V(110)/rutile-type SnO₂(101) interface
functional: ML-r2SCAN+rVV10 with HSE06 band edges
n-type Schottky barrier height: -0.3 eV

Re(0001)/SiO₂(101) (α-cristobalite type) interface
functional: ML-r2SCAN+rVV10 with HSE06 band edges
n-type Schottky barrier height: 3.7 eV

AgMg(110)/rock salt-type MgO(001) interface
functional: ML-r2SCAN+rVV10 with HSE06 band edges
n-type Schottky barrier height: 3.1 eV

AgMg(110)/zircon-type ScPO₄(100) interface
functional: ML-r2SCAN+rVV10 with HSE06 band edges
n-type Schottky barrier height: 1.4 eV

Al₃Sc(111)/TiO₂(110) (brookite type) interface
functional: ML-r2SCAN+rVV10 with HSE06 band edges
n-type Schottky barrier height: 0.3 eV

Ir(111)/Ga₂O₃(01−12) (corundum type) interface
functional: ML-r2SCAN+rVV10 with HSE06 band edges
n-type Schottky barrier height: 1.7 eV

Sb(0001)/scheelite-type BaWO₄(001) interface
functional: ML-r2SCAN+rVV10 with HSE06 band edges
n-type Schottky barrier height: 2.6 eV

Mo(110)/wurtzite-type ZnO(11−20) interface
functional: ML-r2SCAN+rVV10 with HSE06 band edges
n-type Schottky barrier height: -0.2 eV

Zn(0001)/cubic perovskite-type KTaO₃(110) interface
functional: ML-r2SCAN+rVV10 with HSE06 band edges
n-type Schottky barrier height: -0.5 eV

Rh(001) on Li-ended LiAlO2(101) (γ-LiAlO2 structure)
functional: ML-r2SCAN+rVV10 with HSE06 band edges
n-type Schottky barrier height: 2.8 eV

K(110)/SiO₂(100) (rutile type) interface
functional: ML-r2SCAN+rVV10 with HSE06 band edges
n-type Schottky barrier height: 0.9 eV

Sb(0001)/β-YF3-type YF₃(010) interface
functional: ML-r2SCAN+rVV10 with HSE06 band edges
n-type Schottky barrier height: 4.0 eV

Ru(0001)/scheelite-type PbWO₄(101) interface
functional: ML-r2SCAN+rVV10 with HSE06 band edges
n-type Schottky barrier height: 1.8 eV

Fe(110) on Hf-ended SrHfO3(101) (orthorhombic perovskite structure)
functional: ML-r2SCAN+rVV10 with HSE06 band edges
n-type Schottky barrier height: 2.4 eV

CuZn(110) on ZnO(10−10) (wurtzite structure)
functional: ML-r2SCAN+rVV10 with HSE06 band edges
n-type Schottky barrier height: 0.3 eV

CuZn(110)/wurtzite-type BeO(11−20) interface
functional: ML-r2SCAN+rVV10 with HSE06 band edges
n-type Schottky barrier height: 5.1 eV